1. (10-12)-oriented Sc2Fe3Si surface (P63/mmc, #194): ML-DFT-r2SCAN work function 3.25 eV
2. Zn5Co3SiSn2Pt4 (Pm, #6): ML-DFT-r2SCAN bulk modulus 146 GPa
3. ZnS1−xTex (x = 0.875)/InP heterojunction, coherently strained to (110)-oriented ZnSe0.5Te0.5: ML-HSE06 + spin-orbit coupling (remark: this method failed a lab check) hole barrier from the first layer into the second 0.38 eV
4. SrTixGe1−xO3 (x = 0.25)/CaHfO3 heterojunction, coherently strained to (001)-oriented Sr0.5Pb0.5TiO3: an ML model of a dielectric-dependent hybrid + spin-orbit coupling (remark: this method failed a lab check) hole barrier from the first layer into the second 0.46 eV
5. C9H10Br2O (P1, #1): ML-r2SCAN+rVV10 mean electron effective mass 4.7 electron masses
6. Rb12Zn6Re4Si7Sn3P3 (Amm2, #38): ML-DFT-HSE06 estimated band gap 0.34 eV
7. Ba5Pt2In (I4/mcm, #140): ML-DFT-r2SCAN estimated band gap 0.00 eV
8. C5H6N2OS (P21/c, #14): ML-r2SCAN+rVV10 hole mass 5.9 m_e